Surrogate-model predictions for possibly hypothetical materials (not simulated directly):

Calculations on the junction between β-Al1.25In0.5Ga0.25O3 and β-Al1.25In0.25Ga0.5O3 (substrate: β-Al0.25Ga1.75O3(010)) with an ML model of a dielectric-dependent hybrid + spin-orbit coupling (remark: this method failed a lab check) yield a conduction-band edge of β-Al1.25In0.25Ga0.5O3 above that of β-Al1.25In0.5Ga0.25O3 of 0.38 eV.

Calculations on β-Al0.75Ga1.25O3/β-Al0.25In0.25Ga1.5O3 on β-Al1.5Ga0.5O3(−201) with an ML model of a dielectric-dependent hybrid + spin-orbit coupling (remark: this method failed a lab check) yield a conduction-band edge of β-Al0.25In0.25Ga1.5O3 above that of β-Al0.75Ga1.25O3 of -0.61 eV.

Calculations on KTa0.25Nb0.75O3/SrHfO3 on Na0.5Ag0.5SbO3(001) with an ML model of a dielectric-dependent hybrid + spin-orbit coupling (remark: this method failed a lab check) yield a conduction-band edge of SrHfO3 above that of KTa0.25Nb0.75O3 of 3.04 eV.

Calculations on the junction between KTa0.75Nb0.25O3 and LaAl0.5Sc0.5O3 (substrate: LaScO3(001)) with an ML model of a dielectric-dependent hybrid + spin-orbit coupling (remark: this method failed a lab check) yield a conduction-band edge of LaAl0.5Sc0.5O3 above that of KTa0.75Nb0.25O3 of 2.77 eV.

With an ML model of a dielectric-dependent hybrid + spin-orbit coupling, we obtain for the junction between β-(Al0.25Ga0.75)2O3 and β-(Al0.625Ga0.375)2O3 (substrate: β-Al1.25In0.25Ga0.5O3(010)) (remark: this method failed a lab check) a conduction-band edge of β-Al1.25Ga0.75O3 above that of β-Al0.5Ga1.5O3 of 0.84 eV.

Calculations on β-Al0.25In0.25Ga1.5O3/β-Al0.75In0.5Ga0.75O3 on β-Al1.5In0.5O3(001) with an ML model of a dielectric-dependent hybrid + spin-orbit coupling (remark: this method failed a lab check) yield a conduction-band edge of β-Al0.75In0.5Ga0.75O3 above that of β-Al0.25In0.25Ga1.5O3 of 0.04 eV.

Calculations on the junction between PbHfO3 and Ba0.5Pb0.5Sn0.25Ti0.75O3 (substrate: SrGeO3(001)) with an ML model of a dielectric-dependent hybrid + spin-orbit coupling (remark: this method failed a lab check) yield a conduction-band edge of Ba0.5Pb0.5Sn0.25Ti0.75O3 above that of PbHfO3 of -0.52 eV.

With an ML model of a dielectric-dependent hybrid + spin-orbit coupling, we obtain for the junction between KTaO3 and SrZrO3 (substrate: CaSn0.25Ti0.75O3(001)) (remark: this method failed a lab check) a conduction-band edge of SrZrO3 above that of KTaO3 of 1.91 eV.